Predictions of a model fitted to DFT for possibly hypothetical materials (not first-principles results):

With ML-HSE06, we obtain for amorphous Ti49La27Si24 oxide (remark: a learned potential made the glass) an estimated gap with tail states of 4.50 eV. With ML-r2SCAN, we obtain for the (201) surface of TiS2 (P41212) (from the bulk band edges) an ionization potential of 6.19 eV. Calculations on InP(001) contacted by TaGe₂ with ML-r2SCAN yield an interface energy of 1.07 J/m². With ML-PBEsol, we obtain for the zirconium phosphide Zr₃P (#86) a resistivity at 300 K of 194 μΩ cm. With ML-r2SCAN+rVV10, we obtain for Cd₂SnS₂Cl₄ (#164) a shear modulus of 13.7 GPa. With ML-r2SCAN+rVV10, we obtain for the lithium strontium lutetium selenide LiSrLuSe₃ (#63) a hole mass of 0.76 m_e. Calculations on Sb₂Te₃(0001)/YNiBi(110) with ML-r2SCAN+rVV10 (remark: this method failed a lab check) yield a work of separation of 1.01 J/m². Calculations on intermetallic NbVMn₂Co₄ (#166) with ML-r2SCAN yield a plasma frequency of 2.85 eV.